Estimates for ideal, clean interfaces

ML-predicted r²SCAN+rVV10 run on tetragonal Nb5Te4(110) on a hexagonal YB2(11-20) substrate finished: interfacial work of separation = 1.56 J/m2
ML-predicted r²SCAN+rVV10 run on tetragonal Ti5Si4(101) on a monoclinic HgCdO2(11-1) substrate (remark: this method failed a lab check: work of separation) finished: interfacial work of separation = 3.76 J/m2
ML-predicted r²SCAN+rVV10 run on tetragonal TaMoN(001) on a cubic C(111) substrate (remark: this method failed a lab check: work of separation) finished: interfacial work of separation = 3.68 J/m2
ML-predicted r²SCAN+rVV10 run on cubic Ni(111) on a tetragonal MoO2(001) substrate finished: interfacial work of separation = 1.94 J/m2
ML-predicted r²SCAN+rVV10 run on I41/amd TiO2(101) on P63/mmc GaSe(0001) finished: interfacial work of separation = 0.26 J/m2
ML-predicted r²SCAN+rVV10 run on trigonal Si3N4(10-10) on a rhombohedral LaAlO3(10-14) substrate finished: interfacial work of separation = 3.45 J/m2
ML-predicted r²SCAN+rVV10 run on orthorhombic Ru4Si3(001) on a rhombohedral Bi(01-12) substrate finished: interfacial work of separation = 2.04 J/m2
ML-predicted r²SCAN+rVV10 run on cubic Au(100) on a rhombohedral B13C2(01-12) substrate finished: interfacial work of separation = 2.85 J/m2
ML-predicted r²SCAN+rVV10 run on rhombohedral NaYS2(10-14) on a tetragonal SnO(001) substrate finished: interfacial work of separation = 0.49 J/m2
ML-predicted r²SCAN+rVV10 run on I4/mmm MoSi2(001) on Fm-3m LiI(100) (remark: this method failed a lab check: work of separation) finished: interfacial work of separation = 0.33 J/m2
ML-predicted r²SCAN+rVV10 run on cubic GaP(110) on a monoclinic CaGa4O7(110) substrate finished: interfacial work of separation = 1.48 J/m2
ML-predicted r²SCAN+rVV10 run on cubic LaCd(100) on an orthorhombic TiSi(110) substrate finished: interfacial work of separation = 2.5 J/m2
ML-predicted r²SCAN+rVV10 run on Fm-3m LaTe(100) on Im-3m W(100) finished: interfacial work of separation = 2.56 J/m2
ML-predicted r²SCAN+rVV10 run on cubic SrPd2(110) on a cubic TbZn(110) substrate finished: interfacial work of separation = 2.65 J/m2
ML-predicted r²SCAN+rVV10 run on Ru(0001) on top of Mo-terminated Mo3Si(001) (remark: this method has passed no lab check, and failed one on pairs that react) finished: interfacial work of separation = 4.43 J/m2
ML-predicted r²SCAN+rVV10 run on Cmcm Zr3AlN(001) on Fm-3m ScSb(100) finished: interfacial work of separation = 2.06 J/m2
ML-predicted r²SCAN+rVV10 run on rhombohedral Ni3Se2(11-20) on an orthorhombic Zr2Se(110) substrate finished: interfacial work of separation = 3.49 J/m2
ML-predicted r²SCAN+rVV10 run on orthorhombic SrZrO3(010) on a cubic C(100) substrate finished: interfacial work of separation = 2.83 J/m2
ML-predicted r²SCAN+rVV10 run on cubic MgPd(111) on a cubic ScPt3(110) substrate finished: interfacial work of separation = 3.88 J/m2
ML-predicted r²SCAN+rVV10 run on tetragonal TiAl3(112) on a rhombohedral AgInO2(11-20) substrate (remark: this method failed a lab check: work of separation) finished: interfacial work of separation = 2.4 J/m2
ML-predicted r²SCAN+rVV10 run on Cmcm SrSn(001) on P63/mmc Nb2AlC(0001) finished: interfacial work of separation = 2.16 J/m2
ML-predicted r²SCAN+rVV10 run on I4/mcm Mo5Si3(100) on Cmmm Nb5B6(010) finished: interfacial work of separation = 4.78 J/m2
ML-predicted r²SCAN+rVV10 run on cubic PtSn2(111) on a rhombohedral RbLaSe2(0001) substrate (remark: this method failed a lab check: work of separation) finished: interfacial work of separation = 0.33 J/m2
ML-predicted r²SCAN+rVV10 run on Zn(0001) on top of NaTaO3(010) (remark: this method failed a lab check: a work of adhesion's change between two substrates) finished: interfacial work of separation = 0.53 J/m2